Calculated results with some random noise added

approximate HSE06 run on zircon-type HfSiO4, vacancy of O next to a vacancy of Si (remark: v_O–v_Si(+2) can rearrange into a lower defect; the host may rearrange around v_O–v_Si(+2); the host may rearrange around v_O–v_Si(+1); v_O–v_Si can rearrange into a lower defect) finished: +2/+1 thermodynamic level (from VBM) = 1.7 eV
approximate HSE06 run on monoclinic HfO2, substitutional Zr on the Hf site in the first coordination shell of a vacancy left by a missing O atom finished: ε(-1/-2) above the valence band maximum = 5.6 eV